Surrogate-model predictions

Within ML-estimated r2SCAN+rVV10, Pm-3n Nb3Sn(100) on I4/mcm Hf2Ge(101) is found to have a work of separation of 3.75 J/m².
Within ML-estimated r2SCAN+rVV10, P-3m1 CaMg2Bi2(0001) on Fm-3m CaO(100) is found to have a work of separation of 0.81 J/m².